# Values estimated by a neural network for known or invented materials (not first-principles results)

crystal & symmetry & theory & ε″ (interband, 1.5 eV) \\
\hline
Au4AgY5 & P4/mmm & ML-r2SCAN & 6.5 \\